Calculated results with some random noise added

{"formula": "GeO2 (germania)", "sg": "P4_2/mnm", "case": "vanadium diffusing interstitially, rutile, q = +3, unpaired electrons: 2", "xc": "approximate hybrid DFT (HSE06)", "E_m along [0 0 1] [eV]": 0.8}
{"formula": "In2O3", "case": "interstitial Au atom in charge state +1, bixbyite", "xc": "approximate HSE06", "migration barrier (in all three dimensions) [eV]": 0.91}
{"formula": "YF3", "case": "interstitial Mg atoms in charge state +2, orthorhombic", "xc": "approximate HSE06", "migration barrier (along [0 1 0]) [eV]": 2.02}
{"formula": "zinc-blende BAs", "case": "vacancy-assisted S on As sites (with V_As) carrying total charge 0", "xc": "approximate r2SCAN", "remark": "In r2SCAN the search met a form with two or more host atoms on other elements' sites, 4.0 eV under the path's top; The program warned of excitonic_instability at the lowest form or on the highest hop, so an electronic state may not be the lowest; At the highest saddle the closed shell isn't the lowest electronic state", "rate-limiting migration barrier (in all three dimensions) [eV]": 6.15}
{"formula": "AlN", "case": "Ge interstitial, q = +4, wurtzite", "xc": "approximate r2SCAN", "remark": "In r2SCAN a form with the displaced host atom further from the guest, or the host further rearranged, lies up to 0.5 eV below the lowest compact form", "migration barrier (within the (0 0 1) plane) [eV]": 2.37}
{"formula": "Ga2O3", "case": "interstitial Ar atoms, q = 0, β-phase", "xc": "approximate HSE06", "rate-limiting migration barrier (along [0 1 0]) [eV]": 0.37}
{"formula": "SnO2", "sg": "P42/mnm", "case": "F_O–V_O pair with charge +3, rutile", "xc": "approximate HSE06", "remark": "The guest and the vacancy have formal charges of one sign, so they may repel, and be kept together only by the definition", "hopping barrier for long-range diffusion (in all three dimensions) [eV]": 1.81}
{"formula": "SiC", "sg": "P63mc", "case": "interstitial beryllium diffusion, 4H, charge +2", "xc": "approximate HSE06", "long-range migration barrier (within the (0 0 1) plane) [eV]": 1.99}
{"formula": "rock-salt TiC", "case": "Re_Ti bound to a nearest-neighbour Ti vacancy", "xc": "approximate r2SCAN", "remark": "The search reached its limit of time before it had tried every likely hop, so a lower path is likelier than usual; The C atoms round a vacancy of Ti can bond to each other in many ways, of which a search meets only some", "hopping barrier for long-range diffusion (in all three dimensions) [eV]": 4.67}
{"formula": "Pt (platinum)", "case": "vanadium–vacancy pair moving on the Pt sublattice", "xc": "approximate DFT-r2SCAN", "remark": "In r2SCAN the guest polarises the host, so that the supercell has 14 Bohr magnetons at the lowest form, and 4 at the saddle", "3D migration energy barrier Em [eV]": 1.74}